Estimates only: a machine-learned model predicted what each named method would give, and no value below is a calculation or measurement. Some random noise has been added.

Checked the surrogate r2SCAN interface segregation energy (referenced to the dopant inside the semiconductor, negative if the best interface site attracts it) for an interstitial C atom at the plane of contact between Pd2Ge (Fe2P type) and Si(111) (remark: an idealized interface) and got -0.80 eV.
For the Mo interstitial at the interface between V3Si and SiGe(001) (remark: an idealized interface), the interface segregation energy (lowest-energy interface site minus semiconductor bulk site) at the surrogate r2SCAN level of theory is about -2.8 eV.
For a system consisting of Mn at an interstitial site at the Zr5Ge3 (Mn5Si3 type)/SiGe(001) interface (remark: an idealized interface), the surrogate r2SCAN interface segregation energy is -2.6 eV.
Within surrogate r2SCAN, the interfacial dopant segregation energy for the Zr interstitial at the interface between ScSn2 and Si(110) (remark: an idealized interface) comes to about -1.88 eV.
